Crystal	Theory	Remark	EWF [eV]
amorphous HfO₂ with a Fe₃Zn overlayer	ML-r2SCAN	a learned potential made the glass; this method failed a lab check	4.0
amorphous Al₂O₃ with a Sb₃Pb overlayer	ML-r2SCAN	a learned potential made the glass; this method failed a lab check	4.3
amorphous Al₂O₃ with a crystalline Ta₃Zr overlayer	ML-r2SCAN	a learned potential made the glass; this method failed a lab check	3.8
amorphous Al₂O₃ with a MoSi overlayer	ML-r2SCAN	a learned potential made the glass; this method failed a lab check	4.2
amorphous SiO₂ with a Re₃Bi overlayer	ML-r2SCAN	a learned potential made the glass; this method failed a lab check	4.1
amorphous Al₂O₃ with an Os₃Al overlayer	ML-r2SCAN	a learned potential made the glass; this method failed a lab check	4.2
amorphous Al₂O₃ with a crystalline Nb₃Tl overlayer	ML-r2SCAN	a learned potential made the glass; this method failed a lab check	4.0
amorphous ZrO₂ with a Mn₃Ir overlayer	ML-r2SCAN	a learned potential made the glass; this method failed a lab check	4.4